Estimated by a model fitted to DFT

Q: What does ML-predicted r²SCAN+rVV10 give for P6/mmm BaAg5(0001) on a P6_3/mmc MoSe2(0001) substrate (remark: this method failed a lab check: work of separation)?
A: The work of separation W_sep is 0.83 J/m^2.

Task: estimate the ML-predicted r²SCAN+rVV10 result for Fd-3m LaRu2(111) on P4/mmm FePt(101).
Answer: work of separation W_sep 3.03 J/m^2

Q: What does ML-predicted r²SCAN+rVV10 give for Fd-3m TiW(110) [bcc (110)] on a P4/mmm PdHg(101) substrate?
A: The work of separation W_sep is 3.54 J/m^2.

Task: estimate the ML-predicted r²SCAN+rVV10 result for P6_322 Ni3N(11-21) on an Im-3m Fe(110) substrate.
Answer: work of separation W_sep 4.19 J/m^2

Task: estimate the ML-predicted r²SCAN+rVV10 result for Pbcn Mo2C(010) on a R-3c Ni3C(01-12) substrate.
Answer: work of separation W_sep 5.36 J/m^2

Q: What does ML-predicted r²SCAN+rVV10 give for I4_1/a SrZnF4(101) on a P-31m Li2ZrF6(10-10) substrate?
A: The work of separation W_sep is 0.84 J/m^2.

Q: What does ML-predicted r²SCAN+rVV10 give for P63/mmc Os(10-10) on I4/m Nb5Se4(100)?
A: The work of separation W_sep is 2.52 J/m^2.

Q: What does ML-predicted r²SCAN+rVV10 give for Fm-3m Li2Te(110) on a Pnma Sb2S3(100) substrate?
A: The work of separation W_sep is 0.29 J/m^2.

Q: What does ML-predicted r²SCAN+rVV10 give for P-3m1 Sc2C(10-10) on a Pm-3m HfIr3(100) substrate?
A: The work of separation W_sep is 4.3 J/m^2.

Task: estimate the ML-predicted r²SCAN+rVV10 result for Pm-3m NbRh3(111) on a P4/mbm V3B2(100) substrate.
Answer: work of separation W_sep 5.11 J/m^2

Task: estimate the ML-predicted r²SCAN+rVV10 result for Im-3m Mo(100) on Pnma HfSi(210).
Answer: work of separation W_sep 3.91 J/m^2

Q: What does ML-predicted r²SCAN+rVV10 give for P6/mmm SrPd5(10-10) on a Pm-3m TiRe(110) substrate?
A: The work of separation W_sep is 4.59 J/m^2.

Q: What does ML-predicted r²SCAN+rVV10 give for P-3m1 MgBr2(0001) on P21/c BaO2H2(001)?
A: The work of separation W_sep is 0.27 J/m^2.

Task: estimate the ML-predicted r²SCAN+rVV10 result for P6/mmm TaB2(10-12) on a P-3m1 Ge2Sb2Te5(0001) substrate (remark: this method failed a lab check: work of separation).
Answer: work of separation W_sep 1.64 J/m^2

Q: What does ML-predicted r²SCAN+rVV10 give for P6/mmm TaB2(0001) on a P6_3/mmc CrSb(10-10) substrate?
A: The work of separation W_sep is 3.34 J/m^2.

Task: estimate the ML-predicted r²SCAN+rVV10 result for Cmcm TlI(010) on a F-43m BeSe(110) substrate.
Answer: work of separation W_sep 0.28 J/m^2

Task: estimate the ML-predicted r²SCAN+rVV10 result for Fm-3m Cu(100) on P63/mmc Cd(10-10).
Answer: work of separation W_sep 2.29 J/m^2

Q: What does ML-predicted r²SCAN+rVV10 give for Pm-3m LuMg(110) on Fm-3m TiN(100)?
A: The work of separation W_sep is 2.11 J/m^2.

Task: estimate the ML-predicted r²SCAN+rVV10 result for P63/mmc PdTe(0001) on C2/m TaTe2(20-1).
Answer: work of separation W_sep 0.97 J/m^2

Task: estimate the ML-predicted r²SCAN+rVV10 result for Fd-3m La2Zr2O7(110) on an I4mm BaSrTi2O6(100) [perovskite (110)] substrate.
Answer: work of separation W_sep 0.98 J/m^2

Q: What does ML-predicted r²SCAN+rVV10 give for P2_13 CoSi(111) on a P6_3/mmc K3Sb(10-10) substrate (remark: this method failed a lab check: work of separation)?
A: The work of separation W_sep is 1.43 J/m^2.

Task: estimate the ML-predicted r²SCAN+rVV10 result for P-31m BaSb2O6(11-20) on a Fm-3m CrN(100) substrate.
Answer: work of separation W_sep 2.15 J/m^2

Q: What does ML-predicted r²SCAN+rVV10 give for P4/mmm CuAu(110) on a Fm-3m TiN(100) substrate?
A: The work of separation W_sep is 1.65 J/m^2.

Q: What does ML-predicted r²SCAN+rVV10 give for P6_3/mmc Ru(10-11) on an Ima2 Ca2Al2O5(110) substrate (remark: this method failed a lab check: work of separation)?
A: The work of separation W_sep is 1.54 J/m^2.